Estimated by a model fitted to DFT

| Crystal | Symmetry | System | Method | Remark | Result |
|---|---|---|---|---|---|
| β-Ga2O3 | C2/m | K on Ga's site next to Zn on Ga's site | ML-predicted HSE06 | - | binding energy associated with K_Ga(0) + Zn_Ga(-1) → K_Ga–Zn_Ga(-1) 0.51 eV |
| rutile GeO2 | P42/mnm | Br at a site normally held by O next to substitutional Al on the Ge site | ML-HSE06 | - | fixed-charge binding energy (q = +1) 0.9 eV |
| cubic diamond (C) | - | Be_C-Cr_i complex | ML-HSE06 | - | binding energy for E_F pinned at mid-gap 4.54 eV |
| zinc-blende ZnSe | - | single Mn atom replacing Zn directly beside a single Zn vacancy | ML-estimated HSE06 | shallow levels aren't counted | transition level above valence band (+1/0) 0.23 eV |